# Approximate values from a learned model for known or invented materials (not calculations)

With ML-r²SCAN, we obtain for Ag2SbBS4 (space group Pmn21) a bulk modulus B of 57 GPa.
Calculations on Sb(BO3)(SeO3) (space group P3) with ML-r2SCAN+rVV10 yield a bulk modulus B of 58 GPa.
Calculations on Ba5O4 (space group I4/m) with ML-r2SCAN+rVV10 yield a bulk modulus B of 54 GPa.
With ML-r²SCAN, we obtain for CrSc5P (space group P4/mmm) a bulk modulus B of 70 GPa.
Calculations on AlSnTaO6 (space group Pmmn) with ML-r²SCAN yield a bulk modulus B of 228 GPa.
With ML-r2SCAN+rVV10, we obtain for AgAsSe3 (space group C2/m) a bulk modulus B of 26 GPa.
With ML-r²SCAN, we obtain for MnNi4Zn (space group C2/m) a bulk modulus B of 178 GPa.
Calculations on HfTi3Mn3P3 (space group I4mm) with ML-r²SCAN yield a bulk modulus B of 147 GPa.
With ML-r²SCAN, we obtain for SnWCr (space group Imma) a bulk modulus B of 135 GPa.
Calculations on BaNaLa6Ga2Pd (space group R-3m) with ML-r²SCAN yield a bulk modulus B of 26 GPa.
With ML-r²SCAN, we obtain for Sr3FeVReO9 (space group P-3m1) a bulk modulus B of 175 GPa.
With ML-r2SCAN+rVV10, we obtain for Pb15VS48 (space group Cm) a bulk modulus B of 19 GPa.